Estimates for ideal, clean interfaces

P42/mnm ZnF2(110) covered by P63/mcm Ti5Si3(10-11) / surrogate r2SCAN+rVV10 (remark: this method failed a lab check: work of separation) / work of separation 2.44 J/m²
Pm-3m YZn(110) covered by P63/mmc Ho(10-11) / surrogate r2SCAN+rVV10 / work of separation 2.22 J/m²
I-42d CuGaSe2(110) covered by Pnma SrRuO3(100) / surrogate r2SCAN+rVV10 (remark: this method failed a lab check: work of separation) / work of separation 1.37 J/m²
Fd-3m LaPt2(100) covered by Pm-3m MgAu(110) / surrogate r2SCAN+rVV10 / work of separation 2.32 J/m²
I-42m Cu2CdGeTe4(001) covered by Fm-3m GeTe(110) / surrogate r2SCAN+rVV10 / work of separation 0.45 J/m²
Pm-3m TbHg(111) covered by P-3m1 ZrTe2(0001) / surrogate r2SCAN+rVV10 / work of separation 1.6 J/m²
P-6m2 MoC(10-10) covered by Pnma Ru2Si(010) / surrogate r2SCAN+rVV10 / work of separation 4.61 J/m²
Fdd2 Sr3As4(110) covered by Pm-3m MgAu(100) / surrogate r2SCAN+rVV10 (remark: this method failed a lab check: work of separation) / work of separation 1.2 J/m²
interface between La(111) and ReB2(10−10) / surrogate r2SCAN+rVV10 (remark: this method has passed no lab check, and failed one on pairs that react) / work of separation 3.54 J/m²
P-3m1 Ni2In3(01-11) covered by P63/mmc PtSb(10-10) / surrogate r2SCAN+rVV10 / work of separation 1.59 J/m²
I4/mcm Ta5Ge3(110) on Pm-3m Ni3Ge(110) / surrogate r2SCAN+rVV10 / work of separation 5.4 J/m²
interface between K(110) and TaC(110) / surrogate r2SCAN+rVV10 (remark: this method has passed no lab check, and failed one on pairs that react) / work of separation 1.33 J/m²